Surrogate-model predictions

film of K2HgO2 (110) on MgCN2 (01-12); ML-estimated r2SCAN+rVV10; work of separation: 0.51 J/m²
film of BaAgSb (11-20) on InSb (111)A; ML-estimated r2SCAN+rVV10; work of separation: 0.94 J/m²
film of YMg (111) on MgAu (111); ML-estimated r2SCAN+rVV10; work of separation: 2.89 J/m²
film of SrMg (100) on rhombohedral MoS2 (0001); ML-estimated r2SCAN+rVV10 (remark: this method failed a lab check: work of separation); work of separation: 1.21 J/m²
film of Rb2O (110) on MgSe2 (110); ML-estimated r2SCAN+rVV10; work of separation: 1.53 J/m²
R-3m Th3N4(0001) on P-3m1 Nd2O3(0001); ML-estimated r2SCAN+rVV10; work of separation: 2.29 J/m²
film of YZn (111) on MoSe2 (0001); ML-estimated r2SCAN+rVV10 (remark: this method failed a lab check: work of separation); work of separation: 1.21 J/m²
R-3c IrF3(10-14) on F-43m BN(110); ML-estimated r2SCAN+rVV10; work of separation: 2.87 J/m²
film of TaNi2 (110) on Dy2O2Te (101); ML-estimated r2SCAN+rVV10 (remark: this method failed a lab check: work of separation); work of separation: 1.85 J/m²
Fm-3m Al(111) on I41md NbP(001); ML-estimated r2SCAN+rVV10; work of separation: 3.75 J/m²
film of RhTe (10-11) on Ca2SiO4 (100); ML-estimated r2SCAN+rVV10 (remark: this method failed a lab check: work of separation); work of separation: 0.57 J/m²
film of CuAu (101) on NaHoS2 (10-14); ML-estimated r2SCAN+rVV10 (remark: this method failed a lab check: work of separation); work of separation: 0.99 J/m²
P63/mmc Ho(0001) on Pnma BaCO3(001); ML-estimated r2SCAN+rVV10 (remark: this method failed a lab check: work of separation); work of separation: 0.99 J/m²
film of Bi (01-12) on CeO2 (111); ML-estimated r2SCAN+rVV10 (remark: this method failed a lab check: work of separation); work of separation: 0.57 J/m²
film of Ir (110) on La2TiO5 (100); ML-estimated r2SCAN+rVV10 (remark: this method failed a lab check: work of separation); work of separation: 2.16 J/m²
film of LaZn5 (0001) on TbMg (100); ML-estimated r2SCAN+rVV10; work of separation: 2.62 J/m²